ML estimates for real and hypothetical materials (not calculations)

- monoclinic MgCr2O7 in P21: ML-r²SCAN maximum longitudinal piezoelectric modulus e 0.19 C m⁻²
- tetragonal K2TeClF5 in I4mm: ML-r²SCAN maximum longitudinal piezoelectric modulus e 0.34 C m⁻²
- orthorhombic Ga2SiS5 in Cmc21: ML-r²SCAN+rVV10 and r²SCAN maximum longitudinal piezoelectric modulus e 0.14 C m⁻²
- orthorhombic Ag2GeO2S in Cmc21: ML-r²SCAN+rVV10 and r²SCAN maximum longitudinal piezoelectric modulus e 0.52 C m⁻²
- monoclinic Po3PdSe2S2 in Cm: ML-r²SCAN+rVV10 and r²SCAN maximum longitudinal piezoelectric modulus e 1.30 C m⁻²
- orthorhombic Mg7Ta2WSe21O7 in Imm2: ML-r²SCAN and HSE06 maximum longitudinal piezoelectric modulus e 0.35 C m⁻²
- rhombohedral Li7TaO6 in R3: ML-r²SCAN maximum longitudinal piezoelectric modulus e 0.74 C m⁻²
- orthorhombic LiO3 in Imm2: ML-r²SCAN and HSE06 maximum longitudinal piezoelectric modulus e 0.30 C m⁻²
- K4Y3ScSe2S6 in P3: ML-r²SCAN maximum longitudinal piezoelectric modulus e 0.13 C m⁻²
- GdTeO4 in C2: ML-r²SCAN maximum longitudinal piezoelectric modulus e 0.91 C m⁻²
- La5Ga3Fe2O15 in R3c: ML-r²SCAN maximum longitudinal piezoelectric modulus e 1.20 C m⁻²
- triclinic Tm2Cd6Se2S7 in P1: ML-r²SCAN+rVV10 and r²SCAN maximum longitudinal piezoelectric modulus e 0.34 C m⁻²
- rhombohedral PdAlO3 in R3: ML-r²SCAN+U and HSE06 maximum longitudinal piezoelectric modulus e 0.56 C m⁻²
- tetragonal Na2RbBe2F7 in P-421m: ML-r²SCAN maximum longitudinal piezoelectric modulus e 0.06 C m⁻²
- rhombohedral SnGe2Se3S3 in R3: ML-r²SCAN+rVV10 and r²SCAN maximum longitudinal piezoelectric modulus e 0.12 C m⁻²
- orthorhombic ordered Ba0.5Ca1.5Ge in Cmc21: ML-r²SCAN maximum longitudinal piezoelectric modulus e 0.31 C m⁻²